Calculated results with some random noise added

We ran approximate HSE06 on C on O's site next to P on Si's site in α-quartz SiO2 (P3221) (remark: C_O–P_Si(-1) is lower with its parts further apart; C_O–P_Si(-3) has rearranged away from the named sites; the host may rearrange around C_O–P_Si(-3); C_O–P_Si(-3) may not be converged; at or just beyond a band edge in HSE06) and found that its location of ε(-1/-3) above the valence band edge is 8.28 eV.
We ran approximate HSE06 on the O monovacancy directly beside the N-on-O substitution in hafnon (HfSiO4) and found that its ε(-1/-3) referenced to the valence band edge is 6.57 eV.
We ran approximate HSE06 on N occupying one O site paired with Ti occupying one Ga site at nearest-neighbour distance in β-Ga2O3 (C2/m) and found that its (+1/0) level measured from the valence band maximum is 1.93 eV.
When Si on Zr's site next to Ti on Zr's site in monoclinic ZrO2 is calculated with approximate HSE06 (remark: the host may rearrange around Si_Zr–Ti_Zr(+2); the host may rearrange around Si_Zr–Ti_Zr(+3)), the transition level above valence band (+3/+2) is 0.05 eV.
We ran approximate HSE06 on the Ga_Al-Ga_Al complex in α-Al2O3 and found that its thermodynamic charge transition level (+1/0) from the valence band is -0.28 eV.
When a complex of Ag occupying one Zn site and the Zn monovacancy at nearest-neighbour separation in zinc-blende ZnS (F-43m) is calculated with approximate HSE06 (remark: the host may rearrange around Ag_Zn–v_Zn(0); Ag_Zn–v_Zn can rearrange into a lower defect), the ε(0/-1) − E_V is 0.63 eV.
We ran approximate HSE06 on the nearest-neighbour pair of the V_C defect and Cl at a site normally held by C in 4H-SiC (remark: Cl_C–v_C(+1) has rearranged away from the named sites; Cl_C–v_C(0) has rearranged away from the named sites) and found that its thermodynamic +1/0 level above the valence band is 2.45 eV.
We ran approximate HSE06 on a vacancy on the Y site in bixbyite Y2O3 (remark: the host may rearrange around v_Y(+1)) and found that its thermodynamic charge transition level (+1/0) from the valence band is 1.29 eV.
When a nearest-neighbor pair of W at a Hf site and C at an O site in monoclinic HfO2 (P21/c) is calculated with approximate HSE06 (remark: some electrons of C_O–W_Hf(-4) may be the host's own; C_O–W_Hf can rearrange into a lower defect), the thermodynamic charge transition level (-3/-4) from the valence band is 5.76 eV.
We ran approximate HSE06 on the P_N-Be_i complex in wurtzite GaN (remark: the host may rearrange around P_N–Be_i(0)) and found that its transition level above valence band (+2/0) is 3.09 eV.
When lithium substituting for magnesium next to a lithium atom occupying a magnesium site in MgO (Fm-3m) is calculated with approximate HSE06, the energy of the 0/-1 transition above the valence band top is 0.62 eV.
We ran approximate HSE06 on F on O's site next to Hf on La's site in hexagonal La2O3 and found that its location of ε(+2/+1) above the valence band edge is 4.76 eV.
We ran approximate HSE06 on Ga on Sn's site next to Sb on Sn's site in rutile SnO2 and found that its +2/+1 charge-state transition energy above the VBM is -0.34 eV.
We ran approximate HSE06 on a N vacancy in wurtzite AlN (remark: at or just beyond a band edge in HSE06) and found that its -2/-3 ionization level above the VBM is 5.63 eV.